Estimated by a model fitted to DFT

- 4H-silicon carbide, beryllium–chlorine complex (Be_C–Cl_i): estimated HSE06 (remark: shallow levels aren't counted) ε(+1/+2) − Ev 0.16 eV
- α-quartz silicon dioxide, phosphorus–yttrium complex (PSi–YSi): ML-predicted HSE06 pair binding energy (energy cost of separating the pair) for (P_Si-Y_Si)^0 from P_Si^+1 + Y_Si^-1 1.63 eV
- zincblende GeSi, iron–germanium complex (FeSi–GeSi), long-range-ordered alloy: surrogate HSE06 pair binding energy (energy cost of separating the pair) for EF at the VBM 0.06 eV
- ZrO2 [P42/nmc], W migration by the interstitial mechanism, tetragonal, charge +6: estimated r2SCAN migration barrier 2.92 eV
- garnet Y3Al5O12, beryllium interstitial migration, doubly positive: ML-estimated r2SCAN migration barrier 0.86 eV
- alpha-aluminum oxide [R-3c, #167], vacancy–oxygen complex (V_Al–O_i): ML-HSE06 (remark: shallow levels aren't counted) ε(+2/+3) − Ev 0.22 eV
- MgO [Fm-3m], F on O's site next to interstitial Ni: ML-predicted HSE06 (remark: shallow levels aren't counted) ε(+2/+3) − Ev 1.68 eV
- monoclinic hafnia, migration of the Br_O–V_O pair, triply positive: surrogate r2SCAN migration barrier 2.36 eV